ML-HSE predicts that ordered K0.5Li0.5PO3 (C2/c) has a predicted energy band gap of 7.30 eV.
ML-r2SCAN+rVV10 gives Ba2Ra4Mg3As6 (Ibam) a predicted energy band gap of 1.08 eV.